These calculated values have been blurred a little, so none is exact

According to approximate HSE06, the Lu_Hf substitutional defect next to one N atom in place of a host O atom in monoclinic HfO2 (remark: the host may rearrange around Lu_Hf–N_O(+5); Lu_Hf–N_O(+5) may not be converged; the host may rearrange around Lu_Hf–N_O(+4)) has a +5/+4 ionization level above the VBM of 0.78 eV.